At the ML-HSE06 level, Ti3In2Bi (space group P4/mmm, #123) shows a predicted bandgap of 0.00 eV.

At the ML-r2SCAN level, amorphous 51.6GeO2-40.9SrO-7.5Y2O3 (mol%) (remark: a learned potential made the glass) shows a formation energy per atom of -2.77 eV atom⁻¹.

At the ML-r2SCAN level, PtRh2Al(10-16) surface (space group P63/mmc, #194) shows a γ_surf of 2.05 J m-2.

According to ML-r2SCAN, TiRh on amorphous Al2O3 (remark: a learned potential made the glass; this method failed a lab check) has a metal gate effective work function of 4.01 eV.